ML estimates for known or invented materials (not calculations):

Compound & Functional & Remark & Hole barrier [eV] \\
\hline
orthorhombic Nb$_3$B$_4$(101)/rhombohedral RbNdS$_2$(10-14) interface & ML-r²SCAN+rVV10 with HSE06 band edges & this method failed a lab check; 4f levels left out & 2.52 \\
trigonal PtSe$_2$(0001)/tetragonal ZnGa$_2$Te$_4$(100) interface & ML-r²SCAN+rVV10 with HSE06 band edges & this method failed a lab check & 0.91 \\
P4/nmm ZrS (001) on R-3 BaSnF₆ (11-20) & ML-r²SCAN+rVV10 with HSE06 band edges & this method failed a lab check & 7.28 \\
tetragonal TiAl(110)/TiAlSn(110) [F-43m] interface & ML-r²SCAN+rVV10 with HSE06 band edges & this method failed a lab check & 0.62 \\
trigonal Ta$_2$C(0001)/monoclinic SrGa$_4$O$_7$(110) interface & ML-r²SCAN+rVV10 with HSE06 band edges & this method failed a lab check & 4.11 \\
P-62m TaN(11-20) on Pnma SrCaGe(100) & ML-r²SCAN+rVV10 with HSE06 band edges & this method failed a lab check & 0.02 \\
cubic Yb(100)/hexagonal AlN(10-10) interface & ML-r²SCAN+rVV10 with HSE06 band edges & this method failed a lab check & 3.26 \\
fcc Al(100)/monoclinic Cu$_2$SiSe$_3$(010) interface & ML-r²SCAN+rVV10 with HSE06 band edges & this method failed a lab check & 0.80 \\
orthorhombic CuTe(001)/CaFe2O4-type SrY$_2$O$_4$(001) interface & ML-r²SCAN+rVV10 with HSE06 band edges & this method failed a lab check & 1.88 \\
Pm-3m RuAl(100) on Pnma LaAsTe(101) & ML-r²SCAN+rVV10 with HSE06 band edges & this method failed a lab check & 0.35 \\
cubic TmAu(110)/cubic CdTe(110) interface & ML-r²SCAN+rVV10 with HSE06 band edges & this method failed a lab check; 4f levels left out & 1.24 \\
MAX-phase Ti$_2$AlN(0001)/monoclinic Cu$_2$SiSe$_3$(010) interface & ML-r²SCAN+rVV10 with HSE06 band edges & this method failed a lab check & 1.04 \\
rhombohedral Bi(0001)/cubic ZnS(110) interface & ML-r²SCAN+rVV10 with HSE06 band edges & this method failed a lab check & 2.08 \\
fcc Pb(100)/tetragonal SnO$_2$(100) interface, coincidence cell 3 & ML-r²SCAN+rVV10 with HSE06 band edges & this method failed a lab check & 3.26 \\
cubic ScPd$_3$(110)/cubic Ag$_3$PO$_4$(100) interface, coincidence cell 4 & ML-r²SCAN+rVV10 with HSE06 band edges & this method failed a lab check & 1.57 \\
monoclinic Pt$_5$Se$_4$(001)/tetragonal LaOCl(001) interface & ML-r²SCAN+rVV10 with HSE06 band edges & this method failed a lab check & 2.82 \\
1T-PdTe$_2$(0001)/cubic ZrO$_2$(110) interface & ML-r²SCAN+rVV10 with HSE06 band edges & this method failed a lab check & 2.03 \\
hexagonal MnAs(10-10)/tetragonal BaTiO$_3$(100) interface & ML-r²SCAN+rVV10 with HSE06 band edges & this method failed a lab check & 2.87 \\
orthorhombic Pd$_2$B(101)/cubic GaP(100) interface, coincidence cell 2 & ML-r²SCAN+rVV10 with HSE06 band edges & this method failed a lab check & 0.66 \\
tetragonal Mo$_3$B$_2$(201)/rhombohedral Ca$_2$AsI(0001) interface & ML-r²SCAN+rVV10 with HSE06 band edges & this method failed a lab check & 1.02 \\
monoclinic MoO$_2$(10-1)/cubic ZnAl$_2$O$_4$(111) interface & ML-r²SCAN+rVV10 with HSE06 band edges & this method failed a lab check & 2.24 \\
Pm-3m YPd3(111) on P63/mmc MoS2(0001) & ML-r²SCAN+rVV10 with HSE06 band edges & this method failed a lab check & 0.94 \\
P4/mmm TiAl(101) on R-3m CaGa2As2(10-14) & ML-r²SCAN+rVV10 with HSE06 band edges & this method failed a lab check & -0.25 \\
Pnma Ni3B(001) on Fd-3m ZnAl2O4(100) & ML-r²SCAN+rVV10 with HSE06 band edges & this method failed a lab check & 3.57 \\